Surrogate-model predictions

surrogate r2SCAN+rVV10 predicts that Mg(0001) on KBr(110) (rock salt structure) (remark: this method failed a lab check: a work of adhesion's change between two substrates) has an interface separation energy of 0.26 J m⁻². surrogate r2SCAN+rVV10 gives the R-3m RbHoS2(0001)/I41/a CaMoO4(001) interface a work of separation per unit area of 0.24 J m⁻². surrogate r2SCAN+rVV10 predicts that the Fd-3m HfW2(111)/Pm-3m TmTl(111) interface has a work of separation per unit area of 3.85 J m⁻². surrogate r2SCAN+rVV10 predicts that the P4/mmm FePd(001)/Fm-3m CdF2(111) interface (remark: this method failed a lab check: work of separation) has a work of separation per unit area of 1.82 J m⁻². surrogate r2SCAN+rVV10 predicts that P21/c Pd7Se2(001) on Pnma PtGe(011) has a work of separation per unit area of 2.45 J m⁻². surrogate r2SCAN+rVV10 gives the Pm-3m TmTl(111)/C2/m NbSb2(001) interface a work of separation per unit area of 2.53 J m⁻². surrogate r2SCAN+rVV10 predicts that the Pm-3m MgAg(110)/Pm-3m KMgH3(110) interface (remark: this method failed a lab check: work of separation) has a work of separation per unit area of 0.81 J m⁻². surrogate r2SCAN+rVV10 predicts that the Cmcm NbB(010)/P-3m1 Co2AlSi2(0001) interface has a work of separation per unit area of 4.53 J m⁻². surrogate r2SCAN+rVV10 gives the R-3m Sr2NBr(10-14)/Pnma SnSe(100) interface a work of separation per unit area of 0.6 J m⁻². surrogate r2SCAN+rVV10 predicts that the Fd-3m LaRu2(111)/Pnma GdGaO3(110) interface (remark: this method failed a lab check: work of separation) has a work of separation per unit area of 2.49 J m⁻². surrogate r2SCAN+rVV10 predicts that the Pm-3m YbPd(110)/I-42d CuAlSe2(110) interface (remark: this method failed a lab check: work of separation) has a work of separation per unit area of 1.41 J m⁻². surrogate r2SCAN+rVV10 predicts that P63/mcm Ti5Si3(10-10) on Fmmm Cs2P3(100) (remark: this method failed a lab check: work of separation) has a work of separation per unit area of 1.24 J m⁻². surrogate r2SCAN+rVV10 predicts that the R-3m LiPb(11-20)/P-4m2 CdZnTe2(100) [zincblende (110)] interface (remark: this method failed a lab check: work of separation) has a work of separation per unit area of 0.59 J m⁻². surrogate r2SCAN+rVV10 gives Fm-3m Ir(100) on P-3m1 NiTe2(0001) a work of separation per unit area of 2.71 J m⁻². surrogate r2SCAN+rVV10 gives the Cmcm Hf3AlN(001)/I-42d AgGaTe2(103) interface (remark: this method failed a lab check: work of separation) a work of separation per unit area of 2.11 J m⁻². surrogate r2SCAN+rVV10 gives the P-1 Te3SeO8(001)/R-3m RbDyS2(10-11) interface a work of separation per unit area of 0.4 J m⁻². surrogate r2SCAN+rVV10 gives Pmmn Cu3Sn(001) on I41md TaP(001) a work of separation per unit area of 3.4 J m⁻². surrogate r2SCAN+rVV10 gives the I4/mmm In(101)/Fm-3m Ac(110) interface a work of separation per unit area of 1.9 J m⁻². surrogate r2SCAN+rVV10 gives the P-6m2 GaSe(0001)/P63/mmc LiO(0001) interface a work of separation per unit area of 0.35 J m⁻². surrogate r2SCAN+rVV10 gives P63/mmc Zn(0001) on P63/mmc Mg(10-10) a work of separation per unit area of 1.32 J m⁻². surrogate r2SCAN+rVV10 gives Fddd TiSi2(001) on Fm-3m Co2MnSn(110) a work of separation per unit area of 3.72 J m⁻². surrogate r2SCAN+rVV10 gives the Pm-3m YPd3(111)/P-3m1 Sb2Te(0001) interface a work of separation per unit area of 1.64 J m⁻². surrogate r2SCAN+rVV10 predicts that P63/mmc CaIn2P2(0001) on P63/mmc Al5C3N(0001) has a work of separation per unit area of 0.83 J m⁻². surrogate r2SCAN+rVV10 predicts that the C2/m Ni3Sn4(100)/Pca21 HfO2(100) interface (remark: this method failed a lab check: work of separation) has a work of separation per unit area of 1.28 J m⁻².